# Values estimated by a neural network

Cd2Ca6SrTe4O21 (space group Cm) by ML-HSEsol -> estimated band gap 4.03 eV
BiSbB (space group Cm) by ML-HSE06 -> estimated band gap 0.03 eV
Mn4Nb6O19 (space group Pnma) by ML-HSE06 -> estimated band gap 2.75 eV
Ru5Ba6O16 (space group Cmce) by ML-HSE06 -> estimated band gap 1.21 eV
Rb2U3H4P6O20 (space group C2/m) by ML-HSE06 -> estimated band gap 3.22 eV
Hg6Cd23GeSe30 (space group P1) by ML-HSEsol -> estimated band gap 0.82 eV
HfBaN2 (space group P63/mmc) by ML-HSE06 -> estimated band gap 0.86 eV
IrTe2 (space group Pnma) by ML-HSE06 -> estimated band gap 0.00 eV
MgSiN2 (space group Pca21) by ML-HSE06 -> estimated band gap 5.46 eV
GaAg2BO4 (space group P21/c) by ML-HSE06 -> estimated band gap 2.22 eV
K4O5Te (space group Cmc21) by ML-HSE06 -> estimated band gap 3.13 eV
FeCr2VO6 (space group C2/c) by ML-HSE06 -> estimated band gap 2.26 eV